Machine-learning estimates for materials that may not exist:

Calculations on NbRhO₄ in I4₁md with ML-hybrid DFT (HSE06) yield an electronic dielectric constant of 6.82.